Machine-learning estimates, not calculations

Calculations on orthorhombic CrSBr(001) deposited on orthorhombic Si₂CN₄(100) with surrogate r²SCAN+rVV10 yield an ideal work of separation of 0.2 J/m^2. Calculations on hexagonal Y₅Ge₃(101̄0) deposited on orthorhombic ZnSb(010) with surrogate r²SCAN+rVV10 (remark: this method failed a lab check: work of separation) yield an ideal work of separation of 2.2 J/m^2. With surrogate r²SCAN+rVV10, we obtain for tetragonal MnPd(101) deposited on cubic SrO(100) (remark: this method failed a lab check: work of separation) an ideal work of separation of 1.2 J/m^2. With surrogate r²SCAN+rVV10, we obtain for GdFeO3-type SrRuO₃(010) deposited on monoclinic ZrSe₃(101) (remark: this method failed a lab check: work of separation) an ideal work of separation of 1 J/m^2. With surrogate r²SCAN+rVV10, we obtain for cubic Laves phase LuIr₂(110) deposited on tetragonal NiSi₃P₄(102) (remark: this method failed a lab check: work of separation) an ideal work of separation of 3.7 J/m^2. With surrogate r²SCAN+rVV10, we obtain for P4/nmm PrOI(001) on Pa-3 RuS2(100) an ideal work of separation of 0.5 J/m^2. Calculations on P63/mmc La(0001) on Pnma PdSi(011) with surrogate r²SCAN+rVV10 yield an ideal work of separation of 2.9 J/m^2. Calculations on rhombohedral BaGeF₆(011̄2) deposited on NaCl-type TbN(100) with surrogate r²SCAN+rVV10 yield an ideal work of separation of 0.9 J/m^2. With surrogate r²SCAN+rVV10, we obtain for cubic TaIr₃(111) deposited on hexagonal TaSi₂(0001) an ideal work of separation of 5.4 J/m^2. Calculations on Cmcm TiSi2(010) on I4/mcm Cr5B3(001) with surrogate r²SCAN+rVV10 yield an ideal work of separation of 5.9 J/m^2. With surrogate r²SCAN+rVV10, we obtain for cubic CoAl(110) deposited on oP₁₀-CrB₄(001) an ideal work of separation of 4.2 J/m^2. Calculations on the Sr(111)–Mo-terminated SrMoO₃(001) interface with surrogate r²SCAN+rVV10 (remark: this method has passed no lab check, and failed one on pairs that react) yield an ideal work of separation of 1.8 J/m^2. With surrogate r²SCAN+rVV10, we obtain for tetragonal CuInS₂(101) deposited on orthorhombic SrGd₂O₄(001) an ideal work of separation of 0.8 J/m^2. With surrogate r²SCAN+rVV10, we obtain for cubic TiIr₃(110) deposited on hexagonal BeO(101̄0) (remark: this method failed a lab check: work of separation) an ideal work of separation of 1.2 J/m^2. With surrogate r²SCAN+rVV10, we obtain for hexagonal Tm(101̄1) deposited on trigonal SrZn₂P₂(0001) (remark: this method failed a lab check: work of separation) an ideal work of separation of 2.3 J/m^2. Calculations on Pbcn W2C(010) on P63/mmc Be(0001) with surrogate r²SCAN+rVV10 yield an ideal work of separation of 4.5 J/m^2. With surrogate r²SCAN+rVV10, we obtain for FeSi-type PdGa(100) deposited on orthorhombic CaSO₄(010) (remark: this method failed a lab check: work of separation) an ideal work of separation of 0.4 J/m^2. Calculations on tetragonal Pd₄S(001) deposited on orthorhombic Pd₇Se₄(100) with surrogate r²SCAN+rVV10 yield an ideal work of separation of 2.9 J/m^2. With surrogate r²SCAN+rVV10, we obtain for hexagonal LiPd(101̄0) deposited on ilmenite-type CaSnO₃(101̄4) (remark: this method failed a lab check: work of separation) an ideal work of separation of 1.6 J/m^2. With surrogate r²SCAN+rVV10, we obtain for cubic NbC(100) deposited on tetragonal Mo₂N(100) an ideal work of separation of 2.6 J/m^2. With surrogate r²SCAN+rVV10, we obtain for Ir(001) on W-ended WC(0001) (tungsten carbide structure) (remark: this method has passed no lab check, and failed one on pairs that react) an ideal work of separation of 6.4 J/m^2. With surrogate r²SCAN+rVV10, we obtain for Pm-3m LaCd(110) on Fddd Ag2SO4(011) (remark: this method failed a lab check: work of separation) an ideal work of separation of 2.6 J/m^2. Calculations on tetragonal CuInSe₂(101) deposited on rhombohedral Ba₂NF(0001) with surrogate r²SCAN+rVV10 yield an ideal work of separation of 0.7 J/m^2. With surrogate r²SCAN+rVV10, we obtain for Fm-3m Mg2Sn(110) on Pnma GdScO3(001) an ideal work of separation of 1.3 J/m^2.